These calculated values have been blurred a little, so none is exact.

With exchange and correlation described by approximate HSE06, the pairing energy for neutral pair from neutral constituents (positive if bound) for the complex formed by a Mg-for-Hf substitution and a Ta-for-Hf substitution ($\mathrm{Mg_{Hf}}$–$\mathrm{Ta_{Hf}}$) in hafnium oxide HfO$_2$ (Pca2$_1$) (remark: the host may rearrange around Mg_Hf(0)) is about 3.85 eV.
Approximate r²SCAN E(solute at interface) − E(solute in bulk In$_{0.25}$Ga$_{0.75}$As) for the In$_{0.25}$Ga$_{0.75}$As/GaAs(001) heterojunction with an interfacial S_As defect (0.78×10¹⁴/cm²): 0.10 eV.
Estimated peak energy of the highest guest-atom jump for Ge-vacancy-assisted migration of Ge-site Te in Ge (Fd$\bar{3}$m, diamond-cubic, 2- charge state) (approximate HSE06): about 0.25 eV.
The approximate HSE06 data give the pairing energy for neutral pair from neutral constituents (positive if bound) for the complex formed by a F-for-O substitution and a F-for-O substitution ($\mathrm{F_{O}}$–$\mathrm{F_{O}}$) in rutile GeO$_2$ as about -0.36 eV.
Approximate HSE06 puts the pairing energy for neutral pair from neutral constituents (positive if bound) for the complex formed by a Zr-for-Hf substitution and a H interstitial ($\mathrm{Zr_{Hf}}$–$\mathrm{H_{i}}$) in monoclinic HfO$_2$ (P2$_1$/c) at 0.04 eV.
The pairing energy for neutral pair from neutral constituents (positive if bound) obtained with approximate HSE06 for In on Ga's site next to interstitial H in beta-Ga2O3 (C2/m) is -0.3 eV.
For a system consisting of the complex formed by a C-for-As substitution and a Te-for-As substitution ($\mathrm{C_{As}}$–$\mathrm{Te_{As}}$) in CuAu-I ordered InGaAs$_2$ (P$\bar{4}$m2, ordered alloy phase), the approximate r²SCAN lowest obtained energy ΔE$_{min}$ at 5.87 Å defect spacing and charge 0, measured from the closest-pair configuration is about 0.07 eV.
With exchange and correlation described by approximate r²SCAN, the change in band lineup (Al$_{0.25}$Ga$_{0.75}$N minus GaN) for Mn in place of Al or Ga at the interface of Al0.25Ga0.75N on GaN(0001) (2.85×10¹⁴ per cm²) is about 0.10 eV.
As for Ir-vacancy-assisted migration of Ir-site Zn in Ir (Fm$\bar{3}$m, fcc), the E$_b$(sol–vac) (attraction positive) with approximate r²SCAN comes out at about 0.0 eV.
Q: What is the approximate HSE06 E(solute at interface) − E(solute in bulk In$_{0.5}$Al$_{0.5}$As) for Sb in place of As or P at the interface of In0.5Al0.5As on InP(001) (1.43×10¹⁴ per cm²)? A: about -0.07 eV.
